Estimates, from a fitted model

# ML-estimated fusion temperature [K]; ML-estimated volume modulus [GPa]; ML-estimated Debye θ [kelvin]
Al3Br11Fe 520 11.2 140
SiTl2Sb2S6 810 21.6 170
Ga2PdSe3I 1000 27.0 180
EuBr2 1000 28.8 160
Ga3Ba2Se2 1300 38.8 220
BrCl5 190 6.7 140
ScOs 2400 183 310
VSiPd 1700 176 420
CuI2 650 17.6 130
tetragonal Nb2In (#136) 1800 147 330
CrIr2 2300 289 450
BiS 960 40.1 170
OGa 1600 95 370
BaLi2Mg(PO4)2 (P-3m1) 1400 83 530
Co8Fe 1700 177 440
Ni6SbP2 1300 166 320
ZnGa 420 68 290
CrHfSi 2200 153 410
Ir0.03Ru0.97O2 1800 278 570
La2Ir2O7 1800 179 390
Ca0.5Sr0.5F2 1500 73 420
Sc2Ga 1700 77 360
Sn7Nb3 1400 97 250
Li3P2Cl9 450 13.4 210
Rb9Tb2PbCl17 930 15.6 160
Ge7Ru3 1500 158 380
VCl5 320 9.5 170
ZnFe2P4O13 1200 82 500
CsCd2Br3 690 15.3 120
rhombohedral AgSb(TiSe3)2 (#148) 1100 43.0 200
Hf5Zr3 2100 101 240
Hg3As2 610 42.9 130